Please note that all values here are machine-learned estimates of the indicated method's results, not actual calculations or measurements. Some random noise has been added.

Estimated pair stabilization energy (energy saved by combining two neutral defects into a neutral complex) for Si (Fd-3m) with the Ta_i defect sitting right next to F at a site normally held by Si (ML-estimated HSE06): about 2.95 eV.
Question: For substitutional Sr on the Si site and O on the Si sublattice on neighbouring sites in silicon, what is the pair binding energy (energy of the isolated neutral defects minus that of the neutral pair) in ML-estimated HSE06? Answer: 3.6 eV.
As for In occupying one Ge site paired with a single Ru atom replacing Ge at nearest-neighbour distance in SiGe (F-43m) (remark: all defects neutral), the pairwise binding energy with ML-estimated HSE06 comes out at about 0.3 eV.
Within ML-estimated HSE06, the pair binding energy (energy of the isolated neutral defects minus that of the neutral pair) for SiGe (F-43m) with Au at a site normally held by Si sitting right next to interstitial Sc comes to 2.0 eV.
Estimated pair dissociation energy (energy needed to split the neutral pair into isolated neutral defects) for As occupying one Ge site next to an extra F atom between lattice sites in SiGe, ordered as zinc blende (the real alloy is random) (ML-estimated HSE06): 1.62 eV.
Property: full dissociation energy (cost of separating the cluster into a vacancy and individual dopants, all neutral); system: the vacancy-centred Bi2SiV cluster in germanium; ML-estimated HSE06 value: 3.2 eV.
For a single Nb interstitial trapped by the dopant-decorated vacancy B3V in Ge (remark: all defects neutral), the incremental interstitial binding energy at the ML-estimated HSE06 level of theory is about 5.28 eV.
Our ML-estimated HSE06 estimate of the total neutral-cluster binding energy for a vacant site bordered by one Bi and three Sb in substitutional positions in Si (Fd-3m) is about 6.5 eV.
Density functional theory with ML-estimated HSE06 puts the pairing energy (isolated neutral defects minus neutral pair, positive if bound) for a single O interstitial paired with Pt substituting for Ge at nearest-neighbour distance in SiGe at 0.31 eV.
Within the ML-estimated HSE06 approximation, the incremental binding energy (separate cluster and interstitial minus the combined complex, all neutral) for an interstitial Al atom bound to a dopant-vacancy complex of composition SeV in Ge (Fd-3m) takes the value about 4.5 eV.
With exchange and correlation described by ML-estimated HSE06, the binding energy (cost of moving the two defects far apart, all species neutral) for an interstitial vanadium atom and substitutional Ti side by side in Ge is about 1.84 eV.
In the case of the Na_Ge substitutional defect immediately neighbouring one Au atom in an interstitial position in SiGe, the neutral binding energy (referenced to the two isolated neutral defects, positive if pairing is favoured) from ML-estimated HSE06 is about 3.4 eV.
With the ML-estimated HSE06 functional, the total binding energy (fully separated minus clustered, neutral charge states throughout) for the As2Se2V cluster in Si works out to 9.0 eV.
With exchange and correlation described by ML-estimated HSE06, the association energy (energy released on pairing, with all species neutral) for the Pt interstitial immediately neighbouring Re at a site normally held by Ge in germanium is 1.4 eV.
Result for Ge (Fd-3m) with the S-on-Ge substitution sitting right next to S substituting for Ge, ML-estimated HSE06 level, neutral-state binding energy: 2.20 eV.
Next is Cr at an interstitial site trapped by the Sn2V complex in germanium, where ML-estimated HSE06 puts the capture energy (drop in energy on adding one neutral interstitial to the neutral cluster) at 2.1 eV.
For a system consisting of one Ru atom in an interstitial position added to the dopant-decorated vacancy S3V in germanium, the ML-estimated HSE06 interstitial detachment energy (cost of moving the added interstitial far from the cluster, all species neutral) is 2.0 eV.
